Please note that all values here are machine-learned estimates of the indicated method's results, not actual calculations or measurements. Some random noise has been added.

For the Cu(001)/V-terminated V2AlC(0001) boundary decorated with 0.81 ML of Mg (remark: not checked against measurements), the ML-r2SCAN work of separation (relaxed, with the impurity staying on whichever surface gives the lower energy) is 2.7 J/m².
Based on ML-r2SCAN, the work of separation after relaxation for the Ir(001)-on-TiN(001) interface carrying Al at 7.5 atoms per nm² (remark: not checked against measurements) is estimated at about 1.5 J/m².
Here the interfacial segregation energy (energy at the preferred interface site, taking the semiconductor interior as zero) for amorphous Ta0.8B0.2O2.3 on Si3Ge(001) with one Mg atom in place of a host Si atom at the interface (remark: an idealized interface; a learned potential made the glass) is given by ML-r2SCAN as -2.78 eV.
ML-r2SCAN puts the relaxed work of adhesion for Ag(001) in contact with MgF2(110) across an interface containing a sheet density of 1.0e15 O atoms per cm² (remark: not checked against measurements) at about 0.80 J/m².
The relaxed work of separation (impurity left on the energetically preferred surface) obtained with ML-r²SCAN+rVV10 for LaScO3(100) covered first with Si at 10.2 atoms per nm² and then with Cu(111) (remark: this method failed a lab check: a work of adhesion's change between two substrates) is 1.4 J/m².
In this work, the relaxed work of separation for CoSi2(110) coated with Bi(0001), with 5.9e14 H atoms per square centimetre at the boundary (remark: not checked against measurements) at the ML-r2SCAN level is about 0.4 J/m².
Method: ML-HSE06; property: pair binding energy for neutral defects (> 0 is attractive); structure: a beryllium–phosphorus defect pair (Be_{Ga}–P_{Ga}) in wurtzite gallium(III) nitride (P63mc); value: 3.60 eV.
For the complex binding energy (> 0 is attractive) for neutral defects for a vacancy of S next to Y on Zn's site in zinc-blende ZnS (F-43m), the ML-HSE06 value is 1.1 eV.
In ML-r²SCAN+rVV10, the separation energy per unit area (after relaxation, impurity kept on the side that minimizes the energy) associated with a film of Rh(111) on LaScO3(001) with Al impurities at 8.6e14 cm⁻² at the interface (remark: this method failed a lab check: a work of adhesion's change between two substrates) is about 2.1 J/m².
This section concerns TiN(001) in contact with baddeleyite-structured HfO2(111) across an interface containing F at 0.17 monolayer coverage (remark: this method failed a lab check: a work of adhesion's change between two substrates), whose relaxed adhesion energy (work per area to split the interface, minimized over which surface keeps the impurity) in ML-r²SCAN+rVV10 is 1.28 J/m².
Note on the P2Sb2V cluster in diamond cubic Si (Fd-3m) (remark: all defects neutral): overall binding energy with ML-HSE06 is 6.74 eV.
The ML-r2SCAN number for the work of separation after relaxation of the Bi(0001)/NiSi(210) interface after the addition of F at a dose of 6.4e14 cm^-2 (remark: not checked against measurements) is 0.2 J/m².
